Machine-learning estimates for materials that may not exist

When Rh3BTe [P21/m] is calculated with ML-r2SCAN meta-GGA, the bare plasma frequency ωpl is 3.03 eV.

We ran ML-r2SCAN+rVV10 on monoclinic HIBr₂N₆Cl₂ [#15] and found that its average electron effective mass is 1.62 m0.

When Mo3Pd8W5 [I4/mmm] is calculated with ML-r2SCAN meta-GGA, the heat of formation is -0.01 eV atom⁻¹.

We ran ML-r2SCAN+rVV10 on orthorhombic InHgO₂ [#72] and found that its shear modulus is 29.0 GPa.

When PtBi2 on Si(111), with segregated Sc is calculated with ML-r2SCAN with HSE06 band edges (remark: this method failed a lab check), the electron Schottky barrier is 0.50 eV.

We ran ML-HSE06 hybrid DFT on tetragonal HoOBr [#129] and found that its electronic part of the relative permittivity (εel) is 3.96.

We ran ML-r2SCAN meta-GGA on tetragonal Pt₄PdW₃ [#139] and found that its bare plasma frequency ωpl is 4.39 eV.

When La₅Si₃ in contact with diamond(001) is calculated with ML-r2SCAN with HSE06 band edges (remark: this method failed a lab check), the electron Schottky barrier is 4.26 eV.

We ran ML-r2SCAN meta-GGA on cubic PtZnSi [#216] and found that its electrical resistivity at 300 K is 13.6 μΩ·cm.

We ran ML-r2SCAN+rVV10 on amorphous germanium-arsenic-tellurium-selenium (21 at.% Ge, 15 at.% As, 50 at.% Te and 14 at.% Se) (remark: a learned potential made the glass) and found that its gravimetric density is 5.13 g/cm^3.

When SiAs2S5 [P-421m] is calculated with ML-HSE06 hybrid DFT, the predicted band gap is 2.77 eV.

We ran ML-r2SCAN meta-GGA on tetragonal KLi₂SbS₄ [#113] and found that its K0 is 23.9 GPa.

When a (101) slab of orthorhombic TiWGe [#62] is calculated with ML-r2SCAN meta-GGA, the surface energy is 2.06 J/m^2.

We ran ML-r2SCAN+rVV10 with HSE06 band edges on Fm-3m SrF2(110) on Fm-3m K2PtCl6(111) and found that its valence-band offset (film minus the substrate) is -1.30 eV.

We ran ML-r2SCAN+rVV10 on amorphous iron-antimony-selenium (13 at.% Fe, 32 at.% Sb and 55 at.% Se) (remark: a learned potential made the glass) and found that its Young's modulus E is 22.7 GPa.

When a neutral iridium vacancy defect in hexagonal Ir₂CGa [#189] (Ir-rich) is calculated with ML-r2SCAN meta-GGA, the formation energy is 0.59 eV.

When a magnesium dopant on a sodium site in monoclinic NaB₃SeO₇ [#14] is calculated with ML-r2SCAN with HSE06 band edges (remark: further charges may be stable), the (0/+1) level relative to the valence band maximum is 3.82 eV.

We ran ML-r2SCAN meta-GGA on orthorhombic WAlBi [#43] and found that its shear modulus is 46.7 GPa.

When an aluminum dopant on a silicon site in tetragonal SrMg₃SiN₄ [#88] is calculated with ML-r2SCAN with HSE06 band edges (remark: further charges may be stable), the (−1/0) level relative to the valence band maximum is 0.67 eV.

When the Cu₂Te₅ bilayer (space group No. 15) is calculated with ML-r2SCAN+rVV10 (remark: this method failed a lab check), the W_sep is 0.440 J/m^2.

When a nickel dopant on a magnesium site in orthorhombic MgGeO₃ [#63] is calculated with ML-HSE06 hybrid DFT (remark: further charges may be stable), the (−1/0) level relative to the valence band maximum is 4.45 eV.

We ran ML-r2SCAN+rVV10 with HSE06 band edges on a tungsten dopant on an antimony site in monoclinic Ga₁₂SbP₁₁ [#8] (remark: further charges may be stable) and found that its (0/+1) level relative to the valence band maximum is 0.33 eV.

We ran ML-r2SCAN+rVV10 on the Ti₃C₂Cl₂/phosphorene monolayer contact and found that its unrelaxed interfacial cleavage energy is 0.26 J/m^2.

When a BaZrO₃/PbSnO₃ heterostructure on a (001) BiInO₃ substrate is calculated with an ML model of a dielectric-dependent hybrid+SOC (remark: this method failed a lab check), the valence-band offset (first layer minus the second layer) is -0.80 eV.

When CrMnCoGa [F-43m] is calculated with ML-r2SCAN meta-GGA, the bare plasma frequency ωpl is 3.98 eV.

When Ni(111) on C(110) (diamond structure) is calculated with ML-r2SCAN+rVV10 with HSE06 band edges, the electron Schottky barrier is 4.15 eV.

We ran ML-r2SCAN meta-GGA on monoclinic Ba₂Ru₃O₈ [#12] (remark: without LO-TO splitting) and found that its ω_max(Γ) is 636 cm^-1.

When a (101̄0) slab of hexagonal Sr₃NiSb₂O₉ [#194] (from the bulk band edges) is calculated with ML-r2SCAN+U, the ionization potential is 5.23 eV.

When a (101̄4) slab of rhombohedral HfTaN₂ [#166] is calculated with ML-DFT (PBEsol), the work function Φ is 2.73 eV.

When NbNi3 on AlGaAs2(110) is calculated with ML-r2SCAN meta-GGA, the energy per unit interface area is 0.97 J/m^2.

When a (012) slab of monoclinic Cs₂SnS₁₄ [#14] (from the bulk band edges) is calculated with ML-r2SCAN+rVV10, the ionization potential is 5.28 eV.

We ran ML-r2SCAN+rVV10 on tetragonal Sr₂MgIrO₆ [#87] and found that its K0 is 148 GPa.